Re (No. 194), dilute Sb impurity by ML-r2SCAN meta-GGA => heat of solution with respect to the pure elemental solute 1.67 eV